Surrogate-model predictions

| crystal | system | theory | remark | result |
|---|---|---|---|---|
| α-Al2O3 | Cu atom occupying an Al site next to a missing Al atom | ML-HSE06 | shallow levels aren't counted | +1/0 thermodynamic level (from VBM) 1.06 eV |
| wurtzite ZnO | substitutional I on the O site directly beside the V_O defect | ML-HSE06 | shallow levels aren't counted | thermodynamic +3/+1 level above the valence band 1.17 eV |